Ca15Hg5Se12O8(100) (P-42_1m, no. 113) was studied in ML-r2SCAN+rVV10, where its ionisation energy equals 4.69 eV.
La2S6O21(001) (P-1, no. 2) was studied in ML-r²SCAN, where its ionisation energy equals 8.83 eV.
CuHgMn2O6(001) (P-1, no. 2) was studied in ML-r2SCAN+U, where its ionisation energy equals 5.98 eV.
MgCdP2O7(101) (Pnma, no. 62) was studied in ML-r2SCAN+U, where its ionisation energy equals 7.31 eV.
Within ML-r2SCAN+rVV10, Li3InP2(101) (I-42d, no. 122) is found to have an ionisation energy of 3.90 eV.
K2MgPb2UO9(10-10) (P-3m1, no. 164) was studied in ML-r²SCAN, where its ionisation energy equals 6.06 eV.
Within ML-r²SCAN, BaZnH4(112) (I4_1/a, no. 88) is found to have an ionisation energy of 5.47 eV.
The (30-1) surface of Mg2Sn2As3P (C2) was studied in ML-r2SCAN+rVV10, where its ionisation energy equals 5.35 eV.
Within ML-r²SCAN, Y2Nb3Cl9(131) (C2/m, no. 12) is found to have an ionisation energy of 4.51 eV.
Within ML-r2SCAN+rVV10, ReO3Cl(101) (P2_1/c, no. 14) is found to have an ionisation energy of 8.78 eV.
Sr2TiZrO6(211) (Fm-3m, no. 225) was studied in ML-r²SCAN, where its ionisation energy equals 5.95 eV.
Within ML-r2SCAN+rVV10, the (001) surface of HfGeS3 (Pnma) is found to have an ionisation energy of 5.83 eV.
The (021) surface plane of zirconium oxide (ZrO2) (Pbcn, no. 60) was studied in ML-r²SCAN, where its ionisation energy equals 6.98 eV.
Within ML-r²SCAN, the (120) surface of Li3Zn2CuSn2S8 (Pmc21) is found to have an ionisation energy of 5.31 eV.
The (101) surface plane of SnVO3(PO4) (P-1, no. 2) was studied in ML-r2SCAN+rVV10, where its ionisation energy equals 8.29 eV.
The (001) surface plane of calcium metagermanate (CaGeO3) (P-1, no. 2) was studied in ML-r²SCAN, where its ionisation energy equals 6.38 eV.
Within ML-r²SCAN, Lu4SnMoSe6O4(011) (P1, no. 1) is found to have an ionisation energy of 5.42 eV.
Ba12InB3N12(010) (Cm, no. 8) was studied in ML-r²SCAN, where its ionisation energy equals 1.90 eV.
The (401) surface of SrCO3 (C2/m) was studied in ML-r2SCAN+rVV10, where its ionisation energy equals 5.71 eV.
Within ML-r²SCAN, the (20-1) surface of LaP2O2N3 (P21/c) is found to have an ionisation energy of 5.57 eV.
The (11-20) surface of WO3 (R3c) was studied in ML-r2SCAN+U, where its ionisation energy equals 8.54 eV.
Within ML-r2SCAN+rVV10, InCuSe4(001) (P2_12_12_1, no. 19) is found to have an ionisation energy of 5.22 eV.
The (331) surface of ZrTi2N4 (Fd-3m) was studied in ML-r2SCAN+rVV10, where its ionisation energy equals 4.63 eV.
Within ML-r²SCAN, the (100) surface of Pr2NiO4 (Cmce) (remark: 4f levels left out) is found to have an ionisation energy of 5.17 eV.